Surrogate-model predictions

We ran ML-predicted DFT (r2SCAN) on vanadium migration by the interstitial mechanism in Y3Al5O12 (Ia-3d) (garnet, charge +3) and found that its migration barrier is 1.14 eV.
We ran estimated hybrid DFT (HSE06) on the v$_\text{N}$-Cd$_\text{Si}$ associate in Si$_{2}$N$_{2}$O (#36) (remark: shallow levels aren't counted) and found that its ε(2-/3-) − E$_{v}$ is 5.66 eV.
We ran estimated hybrid DFT (HSE06) on Mn on Al's site next to Te on N's site in wurtzite AlN (P63mc) (remark: shallow levels aren't counted) and found that its ε(2+/1+) − E$_{v}$ is 1.01 eV.
When the W$_\text{Hf}$-Na$_\text{Zr}$ associate in ordered Hf$_{0.5}$Zr$_{0.5}$O$_{2}$ (#7) (an ordered alloy) is calculated with ML-predicted hybrid DFT (HSE06) (remark: shallow levels aren't counted), the ε(1+/1-) − E$_{v}$ is 1.25 eV.
When the Ti$_\text{Si}$-Bi$_\text{Si}$ associate in 4H-SiC is calculated with estimated hybrid DFT (HSE06), the binding energy of the complex (neutral defects, positive = bound) is 0.29 eV.
When the v$_\text{Hf}$-Li$_\text{Hf}$ associate in HfO$_{2}$ (#29) is calculated with ML-predicted hybrid DFT (HSE06) (remark: shallow levels aren't counted), the ε(3-/5-) − E$_{v}$ is 2.31 eV.
When the Si$_\text{Ga}$-Re$_\text{Ga}$ associate in hexagonal GaN is calculated with surrogate hybrid DFT (HSE06) (remark: shallow levels aren't counted), the ε(1+/0) − E$_{v}$ is 2.56 eV.
We ran ML-predicted hybrid DFT (HSE06) on the Cu$_\text{i}$-Cu$_\text{i}$ associate in diamond cubic Si (#227) and found that its binding energy of the complex (Fermi level at the conduction band minimum, positive = bound) is 0.63 eV.
When the N$_\text{i}$-Li$_\text{i}$ associate in rutile TiO$_{2}$ (#136) is calculated with ML-hybrid DFT (HSE06), the binding energy of the complex (neutral defects, positive = bound) is 1.58 eV.
We ran ML-predicted hybrid DFT (HSE06) on the P$_\text{Al}$-Na$_\text{Al}$ associate in alpha-Al$_{2}$O$_{3}$ and found that its binding energy of the complex (neutral defects, positive = bound) is 9.26 eV.
We ran ML-predicted DFT (r2SCAN) on vacancy-assisted diffusion of substitutional As on O sites in hexagonal La$_{2}$O$_{3}$ (charge state +1) and found that its migration barrier is 1.99 eV.
When the Re$_\text{Ga}$-Na$_\text{Ga}$ associate in beta-Ga$_{2}$O$_{3}$ is calculated with ML-hybrid DFT (HSE06), the binding energy of the complex (Na$_\text{Ga}^{2-}$ + Re$_\text{Ga}^{2+}$ -> (Na$_\text{Ga}$-Re$_\text{Ga}$)$^{0}$, positive = bound) is 1.76 eV.
We ran ML-estimated hybrid DFT (HSE06) on the Ni$_\text{i}$-Ga$_\text{In}$ associate in c-In$_{2}$O$_{3}$ (remark: shallow levels aren't counted) and found that its ε(1+/0) − E$_{v}$ is 2.46 eV.
When Na on Mo's site next to Re on Mo's site in 2H-MoS2 (P63/mmc) is calculated with ML-hybrid DFT (HSE06) (remark: shallow levels aren't counted), the E$_{c}$ − ε(1-/2-) is 0.78 eV.
When interstitial Si (Si$_\text{i}$) diffusion in wurtzite ZnO (charge state +2) is calculated with ML-estimated DFT (r2SCAN), the migration barrier is 0.99 eV.
We ran surrogate hybrid DFT (HSE06) on the F$_\text{As}$-F$_\text{As}$ associate in zinc blende GaAs (#216) (remark: shallow levels aren't counted) and found that its ε(2+/0) − E$_{v}$ is 0.65 eV.
When the O$_\text{i}$-Br$_\text{O}$ associate in alpha-quartz SiO$_{2}$ is calculated with surrogate hybrid DFT (HSE06), the binding energy of the complex (Fermi level at the valence band maximum, positive = bound) is -0.5 eV.
When the Cl$_\text{i}$-S$_\text{O}$ associate in wurtzite BeO (#186) is calculated with estimated hybrid DFT (HSE06) (remark: shallow levels aren't counted), the ε(1-/3-) − E$_{v}$ is 8.95 eV.
When Cu on Al's site next to Si on La's site in rhombohedral LaAlO3 (R-3c) is calculated with ML-estimated hybrid DFT (HSE06), the binding energy of the complex (Fermi level at the valence band maximum, positive = bound) is 0.33 eV.
We ran ML-estimated hybrid DFT (HSE06) on the H$_\text{i}$-B$_\text{Sr}$ associate in antiferrodistortive SrTiO$_{3}$ and found that its binding energy of the complex (B$_\text{Sr}^{1-}$ + H$_\text{i}^{1+}$ -> (B$_\text{Sr}$-H$_\text{i}$)$^{0}$, positive = bound) is 1.03 eV.
When the Zn$_\text{Ga}$-Ca$_\text{In}$ associate in InGaZnO$_{4}$ (#10) (an ordered alloy) is calculated with ML-hybrid DFT (HSE06), the binding energy of the complex (Ca$_\text{In}^{0}$ + Zn$_\text{Ga}^{0}$ -> (Ca$_\text{In}$-Zn$_\text{Ga}$)$^{0}$, positive = bound) is 0.19 eV.
We ran ML-hybrid DFT (HSE06) on the v$_\text{In}$-O$_\text{P}$ associate in cubic InP (#216) and found that its binding energy of the complex (neutral defects, positive = bound) is 2.06 eV.
We ran ML-DFT (r2SCAN) on vacancy-assisted diffusion of substitutional Hf on Co sites in fluorite-type CoSi$_{2}$ and found that its migration barrier is 2.75 eV.
When the Hf$_\text{Zr}$-Cl$_\text{O}$ associate in monoclinic ZrO$_{2}$ is calculated with estimated hybrid DFT (HSE06) (remark: shallow levels aren't counted), the ε(1+/0) − E$_{v}$ is 4.77 eV.
When the Ga$_\text{Mg}$-As$_\text{O}$ associate in MgO (#225) is calculated with ML-estimated hybrid DFT (HSE06) (remark: shallow levels aren't counted), the ε(0/2-) − E$_{v}$ is 6.09 eV.
We ran ML-hybrid DFT (HSE06) on the Hf$_\text{Cd}$-F$_\text{Te}$ associate in zinc blende CdTe (#216) and found that its binding energy of the complex (neutral defects, positive = bound) is 1.18 eV.
When the P$_\text{N}$-Na$_\text{Si}$ associate in β-Si$_{3}$N$_{4}$ is calculated with surrogate hybrid DFT (HSE06), the binding energy of the complex (Fermi level at the valence band maximum, positive = bound) is 5.93 eV.
We ran surrogate DFT (r2SCAN) on interstitial N (N$_\text{i}$) diffusion in cuprite Cu$_{2}$O (charge state +3) and found that its migration barrier is 1.12 eV.
We ran surrogate hybrid DFT (HSE06) on B on C's site next to Bi on C's site in C (Fd-3m) (remark: shallow levels aren't counted) and found that its ε(1-/2-) − E$_{v}$ is 4.97 eV.
We ran ML-estimated hybrid DFT (HSE06) on the Fe$_\text{i}$-Be$_\text{Zr}$ associate in zircon-type ZrSiO$_{4}$ (remark: shallow levels aren't counted) and found that its E$_{c}$ − ε(1+/0) is 4.09 eV.
We ran ML-predicted DFT (r2SCAN) on interstitial Mn (Mn$_\text{i}$) diffusion in zinc blende BAs (charge state 0) and found that its migration barrier is 1.73 eV.
We ran ML-hybrid DFT (HSE06) on interstitial Cu (Cu$_\text{i}$) diffusion in bulk 2H-WSe$_{2}$ (charge state +2) and found that its migration barrier is 0.7 eV.